ML estimates for materials that may not exist (not calculations):

With ML-r2SCAN+rVV10 with HSE06 band edges, we obtain for the Co (0001) [P63/mmc]/CdSe (110) [F-43m] interface (remark: this method failed a lab check) an n-type SBH of -0.37 eV.
With ML-HSE06, we obtain for tetragonal Zn3Mn9O16 (P-4m2) a high-frequency relative permittivity of 4.60.
Calculations on triclinic HfAg6C2O9 (P1) with ML-r2SCAN yield an ε∞ (r2SCAN) of 4.69.
Calculations on amorphous Mg0.7Ti0.3O1.3 on GaN with ML-r2SCAN with hybrid band edges (remark: a learned potential made the glass; this method failed a lab check) yield a conduction band offset (Mg0.7Ti0.3O1.3 relative to GaN) of 1.23 eV.
With ML-r2SCAN, we obtain for ZnSi3C2N2 (P-4m2) (remark: without LO-TO splitting) a highest Γ-point phonon frequency of 948 cm-1.
Calculations on CdInCu3PdAu (Cmcm) with ML-r2SCAN+rVV10 yield an elastic shear modulus of 34.8 GPa.
With ML-HSE06, we obtain for the (1 0 -1) face of monoclinic NbAs3P2O15 (P21/c) (from the bulk band edges) an IP of 10.48 eV.
With an ML model of a dielectric-dependent hybrid + spin-orbit coupling, we obtain for KTa0.25Sb0.75O3/KTaO3 on NdScO3(001) (remark: this method failed a lab check) a conduction-band edge of KTaO3 above that of KTa0.25Sb0.75O3 of 1.14 eV.
With ML-r2SCAN+rVV10 with HSE06 band edges, we obtain for the Ta3Al2C (100) [P4132]/CaWO4 (001) [I41/a] interface (remark: this method failed a lab check) an n-type SBH of 0.82 eV.
With ML-r2SCAN+D4, we obtain for SbTeBr (Pnma) a predicted band-gap energy of 1.29 eV.
Calculations on Ge (100) contacted by HfAl3 with ML-r2SCAN with HSE06 band edges (remark: this method failed a lab check) yield an n-type SBH of 0.43 eV.
Calculations on InAs/In0.25Al0.75As0.1875Sb0.8125 on In0.75Al0.25As(001) with ML-HSE06 + spin-orbit coupling (remark: this method failed a lab check) yield a conduction-band edge of In0.25Al0.75As0.1875Sb0.8125 above that of InAs of 1.25 eV.
Calculations on Ba2OTe (001) [P4/nmm]/AgAlTe2 (101) [I-42d] with ML-r2SCAN+rVV10 (remark: this method failed a lab check) yield a W_sep of 0.35 J m-2.
Calculations on the (0 1 0) face of monoclinic PtRhGa2 (P21) with an ML model of the study of adsorption in HSE06+D4 (starting from r2SCAN's structures) yield a ΔE_ads(OH) at the HSE06-D4 level of -0.11 eV.
With ML-r2SCAN+rVV10, we obtain for Sb2S3 (C2/m) an electron band mass of 0.39 m₀.
With ML-r2SCAN+rVV10, we obtain for monoclinic Ba2Ga4SnGeS12 (C2/c) a bulk modulus K of 43.8 GPa.
Calculations on glassy tantalum lanthanum hafnium oxide (Ta0.72La0.19Hf0.09O2.265) with ML-r2SCAN+rVV10 (remark: a learned potential made the glass) yield a ρ of 7.61 g/cc.
With ML-r2SCAN, we obtain for a largely disordered TcZr/Al2O3 gate stack, with 7 interfacial O atoms per nm² (remark: a learned potential made the glass) a work of separation W_sep without relaxation of 2.99 J m-2.
With ML-r2SCAN+U, we obtain for Li3Ni2NbO6 (C2) a bulk modulus K of 124 GPa.
Calculations on Ca3MoO6 (P622) with ML-r2SCAN yield a high-frequency relative permittivity of 3.99.
With ML-r2SCAN, we obtain for the (21-30) face of hexagonal La6CoZn2 (P-62m) a surface energy γ of 0.80 J m-2.
With ML-r2SCAN with HSE06 band edges, we obtain for Ga2AsSb (110) contacted by GdB2 (remark: this method failed a lab check; 4f levels left out) an n-type SBH of 0.08 eV.
Calculations on the (2 1 1) face of tetragonal FeCuTe2S5 (I-42d) with ML-r2SCAN yield a surface energy γ of 0.22 J m-2.
Calculations on hexagonal Ca2Pd2SiP (P-6m2) with ML-r2SCAN yield an unscreened plasma frequency of 4.85 eV.
With ML-r2SCAN, we obtain for a crystalline VC/HfO2 gate stack, with 2 interfacial O atoms per nm² (remark: a learned potential made the glass) a work of separation W_sep without relaxation of 2.51 J m-2.
With ML-r2SCAN, we obtain for a crystalline Zr3Sc/ZrO2 gate stack (remark: a learned potential made the glass; this method failed a lab check) an effective work function (EWF) of 3.54 eV.
Calculations on hexagonal Ba7H12F2 (P-6) with ML-r2SCAN yield a valence-band hole effective mass of 4.0 m₀.
With ML-r2SCAN+rVV10 with HSE06 band edges, we obtain for monolayer WSi2N4 on Au(110) (remark: this method failed a lab check) an n-type SBH of 1.26 eV.
Calculations on Ru(0001) on Ti-ended Ti2SC(0001) (211 MAX structure) with ML-r2SCAN+rVV10 (remark: this method failed a lab check) yield a W_sep of 5.41 J m-2.
Calculations on the IrTe2–1L MoSSe (Se side down) interface with ML-r2SCAN+rVV10 with HSE06 band edges (remark: this method failed a lab check) yield an n-type SBH of 1.16 eV.
Calculations on the (0001) surface of CaBiO2 (R-3m) with ML-r2SCAN yield a surface energy γ of 0.46 J m-2.
Calculations on hexagonal chromium dinitride (P-6m2) (at 300 K) with ML-r2SCAN yield a kL (no isotope scattering) of 221 W/(m K).